Estimates, from a fitted model

# ML-estimated lattice constant c [nm]; ML-estimated highest zone-centre phonon frequency [cm⁻¹]; ML-estimated volume per atom V₀ [Å³]
TaAsCr2O8 (P42/mnm) = 0.74, 890, 10.4
CoCuPd2 (P4/mmm) = 0.53, 250, 13.3
Eu3BCrS9 (P63) = 0.71, 690, 21
Sr0.12Ba0.88TiO3 (I4/mcm) = 0.66, 660, 12.8
DyCuCd0.75Zn0.25As2 (P-3m1) = 0.76, 230, 21
PtGeP (R3m) = 0.99, 430, 16.4
Gd0.18Y0.82PtMg (P-62m) = 0.52, 260, 21
NaYMo2O8 (I41/a) = 1.20, 890, 12.8
Sr2Ir0.6Rh0.4O4 (I41/a) = 1.31, 690, 13.8
Ni0.0825Fe0.2475VS2 (P-3m1) = 0.84, 410, 16.3
Li4BaP6O18 (P31c) = 0.96, 1200, 12.4
TaI4Cl (I-4) = 1.06, 290, 37
PrCd3(OH)6Cl3 (P-3m1) = 0.66, 2400, 13.2
Co3Mg0.4In1.6S2 (R-3m) = 1.47, 420, 15.7
Li3Si3Pd2 (P42/nnm) = 0.56, 510, 13.7
Nb4CuSi3 (I4/mcm) = 0.53, 460, 15.2
CaAl2Ag2 (I4/mmm) = 1.15, 300, 21
Ca3Co2Cl2O5 (I4/mmm) = 1.78, 650, 14.1
EuAl9Fe2 (P6/mmm) = 0.419, 410, 17.0
Mn0.19Zn0.81TiO3 (R-3) = 1.17, 730, 10.7
Te2Zr9 (I41/amd) = 0.77, 240, 23
Cs0.98K0.02MgSb (P63/mmc) = 0.97, 260, 36
MnZr5Sn3 (P63/mcm) = 0.58, 270, 21
K6ZnO4 (P63mc) = 0.79, 440, 19.2
Cs2Ta6PbF18 (R-3) = 1.46, 590, 15.9
NdMoP3O11 (R-3c) = 1.69, 1200, 13.1
NbReGe (P-62m) = 0.347, 290, 15.6
In5HgSe (P4/mmm) = 1.20, 150, 27
PrZnSi (P6/mmm) = 0.61, 340, 22
Co0.119Fe0.051Se2Zr (P-3m1) = 1.04, 260, 23
NaCs3(Cl2C)4 (I-4) = 1.08, 1100, 28
NaBiSO (P4/nmm) = 1.01, 490, 19.4